Estimated by a model fitted to DFT

monoclinic HfO2 (P21/c), C on Hf's site next to Cd on Hf's site | ML-hybrid DFT (HSE06) (remark: shallow levels aren't counted) | (-2/-4) CTL above the VBM: 4.58 eV
rhombohedral LaAlO3, boron substitutional on aluminum neighboring a barium substitutional on aluminum | surrogate hybrid DFT (HSE06) | binding energy Eb (B_Al⁰ + Ba_Al⁰ → (B_Al–Ba_Al)⁰, positive = bound): 0.94 eV
fluorite CaF2, niobium substitutional on calcium neighboring a copper interstitial defect | estimated hybrid DFT (HSE06) (remark: shallow levels aren't counted) | (+3/+2) CTL above the VBM: 3.79 eV
4H-SiC (P63mc), Ti on Si's site next to interstitial Na | estimated hybrid DFT (HSE06) | binding energy Eb (neutral pair from neutral constituents, positive = bound): 1.05 eV
CuAu-I ordered InGaAs2 (P-4m2), vacancy of In next to interstitial Na, an ordered alloy | ML-predicted hybrid DFT (HSE06) | binding energy Eb (V_In⁻¹ + Na_i⁺¹ → (V_In–Na_i)⁰, positive = bound): 0.62 eV
m-ZrO2, tungsten substitutional on zirconium neighboring a hydrogen interstitial defect | surrogate hybrid DFT (HSE06) | binding energy Eb (Fermi energy at mid-gap, positive = bound): -0.12 eV
cubic Y2O3 (Ia-3, No. 206), tin substitutional on yttrium neighboring a fluorine interstitial defect | estimated hybrid DFT (HSE06) (remark: shallow levels aren't counted) | (+1/0) CTL below the CBM: 4.73 eV
α-Al2O3, iron substitutional on aluminum neighboring a manganese interstitial defect | ML-estimated hybrid DFT (HSE06) (remark: shallow levels aren't counted) | (+3/+2) CTL above the VBM: 1.39 eV
hexagonal La2O3 (P-3m1, No. 164), Ta_i diffusion, q = +5 | estimated DFT (r2SCAN) | migration barrier: 1.94 eV
wurtzite ZnO, gallium substitutional on zinc neighboring a lithium interstitial defect | estimated hybrid DFT (HSE06) | binding energy Eb (Ga_Zn⁺¹ + Li_i⁺¹ → (Ga_Zn–Li_i)⁺², positive = bound): -0.56 eV
ZrSiO4 (I41/amd), Pt migration by the interstitial mechanism, zircon-type, charge +2 | ML-estimated DFT (r2SCAN) | migration barrier: 1.14 eV
zinc-blende GaP (F-43m), Be on Ga's site next to W on Ga's site | ML-estimated hybrid DFT (HSE06) | binding energy Eb (neutral pair from neutral constituents, positive = bound): 1.84 eV
rutile TiO2 (P42/mnm), Al on Ti's site next to Zn on Ti's site | estimated hybrid DFT (HSE06) | binding energy Eb (Al_Ti⁰ + Zn_Ti⁰ → (Al_Ti–Zn_Ti)⁰, positive = bound): 0.61 eV
β-Si3N4, tin substitutional on silicon neighboring a potassium interstitial defect | ML-hybrid DFT (HSE06) | binding energy Eb (Sn_Si⁻² + K_i⁻¹ → (Sn_Si–K_i)⁻³, positive = bound): 0.23 eV
HfZrO4 (Pc, No. 7), manganese substitutional on zirconium neighboring a tantalum substitutional on hafnium, chemically ordered alloy | estimated hybrid DFT (HSE06) | binding energy Eb (Mn_Zr⁻² + Ta_Hf⁺¹ → (Mn_Zr–Ta_Hf)⁻¹, positive = bound): 0.55 eV
h-BN, lanthanum substitutional on boron neighboring a selenium substitutional on nitrogen | ML-hybrid DFT (HSE06) (remark: shallow levels aren't counted) | (+2/+1) CTL above the VBM: 0.67 eV